Surrogate-model predictions

crystal & functional & remark & work of separation [J/m²] \\
\hline
P-6m2 MoP(0001) on P4/mmm MnGa(001) & ML-r²SCAN+rVV10 & - & 4.55 \\
Fm-3m Ni(111) on P-3m1 BaMg2Sb2(0001) & ML-r²SCAN+rVV10 & this method failed a lab check: work of separation & 1.95 \\
CdS (0001)A [P6$_3$mc]/SrCaGe (001) [Pnma] & ML-r²SCAN+rVV10 & - & 1.41 \\
MgMoN$_2$ (0001) [P6$_3$/mmc]/Ca$_2$GeO$_4$ (010) [Pnma] & ML-r²SCAN+rVV10 & - & 2.24 \\
P3221 SiO2(10-11) on I4/mmm XeF2(101) & ML-r²SCAN+rVV10 & - & 1.44 \\
Pm-3m TbZn(111) on P63/mmc WSe2(0001) & ML-r²SCAN+rVV10 & this method failed a lab check: work of separation & 1.4 \\
Cu$_2$ZnSnSe$_4$ (100) [I-4]/MgAl$_2$O$_4$ (100) [Fd-3m] & ML-r²SCAN+rVV10 & - & 1.29 \\
P4/nmm ZrSiS(001) on Pnma HfSi(210) & ML-r²SCAN+rVV10 & - & 1.44 \\
LaCuO$_3$ (10-14) [R-3c]/GeSe (001) [Pnma] & ML-r²SCAN+rVV10 & this method failed a lab check: work of separation & 1.44 \\
ZrMo$_2$ (110) [Fd-3m]/GdAlO$_3$ (100) [Pnma] & ML-r²SCAN+rVV10 & this method failed a lab check: work of separation & 2.46 \\
Pd$_3$P$_2$S$_8$ (0001) [P-3m1]/C (111) [Fd-3m] & ML-r²SCAN+rVV10 & - & 0.93 \\
Nb$_3$Si$_2$ (111) [P4/mbm]/Ti$_2$AlN (0001) [P6$_3$/mmc] & ML-r²SCAN+rVV10 & - & 4.24 \\
Cu (111) [Fm-3m]/PtIn$_2$ (111) [Fm-3m] & ML-r²SCAN+rVV10 & - & 2.03 \\
ZnAl$_2$O$_4$ (110) [Fd-3m]/YScO$_3$ (100) [Pnma] & ML-r²SCAN+rVV10 & - & 2.98 \\
GeTe (110) [Fm-3m]/Ba$_3$P$_4$ (110) [Fdd2] & ML-r²SCAN+rVV10 & - & 0.67 \\
Li$_2$O (111) [Fm-3m]/BiInO$_3$ (010) [Pna2$_1$] & ML-r²SCAN+rVV10 & - & 0.68 \\
Sc$_5$Ge$_3$ (10-10) [P6$_3$/mcm]/Ag (100) [Fm-3m] & ML-r²SCAN+rVV10 & - & 2.31 \\
TiB (001) [Pnma]/InBi (001) [P4/nmm] & ML-r²SCAN+rVV10 & - & 2.04 \\
LaPd$_3$ (110) [Pm-3m]/Ti$_5$Se$_4$ (110) [I4/m] & ML-r²SCAN+rVV10 & - & 1.8 \\
Cu (111) [Fm-3m]/Ca$_2$SnO$_4$ (010) [Pbam] & ML-r²SCAN+rVV10 & this method failed a lab check: work of separation & 1.4 \\
ZrTe (10-11) [P-6m2]/HfO$_2$ (001) [P4$_2$/nmc] & ML-r²SCAN+rVV10 & this method failed a lab check: work of separation & 1.49 \\
HfO$_2$ (111) [Fm-3m]/PbF$_2$ (111) [Fm-3m] & ML-r²SCAN+rVV10 & - & 1.06 \\
RbPrSe$_2$ (0001) [R-3m]/TiO$_2$ (100) [P4$_2$/mnm] & ML-r²SCAN+rVV10 & - & 0.39 \\
TaNi$_3$ (001) [Pmmn]/YbPd (111) [Pm-3m] & ML-r²SCAN+rVV10 & - & 3.52 \\
P63/mmc MnTe(10-10) on P-4m2 CdZnTe2(100) [zincblende (110)] & ML-r²SCAN+rVV10 & - & 0.27 \\
C (0001) [P6$_3$/mmc]/GeTe (111) [Fm-3m] & ML-r²SCAN+rVV10 & this method failed a lab check: work of separation & 0.28 \\
Ta-terminated Ta$_2$N (0001) (ε-Fe2N structure) covered by Mg (0001) & ML-r²SCAN+rVV10 & this method has passed no lab check, and failed one on pairs that react & 3.09 \\
Ba$_2$MgWO$_6$ (111) [Fm-3m]/K$_2$SO$_4$ (100) [Pnma] & ML-r²SCAN+rVV10 & - & 1 \\
Ag (110) [Fm-3m]/ZrGeTe$_4$ (010) [Cmc2$_1$] & ML-r²SCAN+rVV10 & this method failed a lab check: work of separation & 0.76 \\
Ni$_2$Ge (100) [Pnma]/Hf (10-11) [P6$_3$/mmc] & ML-r²SCAN+rVV10 & - & 3.91 \\
Nb$_3$Sn (100) [Pm-3n]/YGa$_2$ (0001) [P6/mmm] & ML-r²SCAN+rVV10 & - & 2.94 \\
CaSb$_2$O$_6$ (10-11) [P-31m]/TiCoSb (110) [F-43m] & ML-r²SCAN+rVV10 & - & 2.08 \\